- Os2HfSn in Fm-3m: ML-r²SCAN G 128 GPa
- AlOF3 in C2/m: ML-r2SCAN+U+rVV10 hole eff. mass 12.4 m0